Surrogate-model predictions

monoclinic HfO2 in P21/c, B on Hf's site next to W on Hf's site by ML-HSE06 (remark: shallow levels aren't counted) → transition level above valence band (-1/-2) 4.97 eV
alpha-quartz SiO₂ in No. 154, gallium–tin complex (Ga(O)–Sn(Si)) by surrogate HSE06 (remark: shallow levels aren't counted) → transition level above valence band (0/-1) 4.52 eV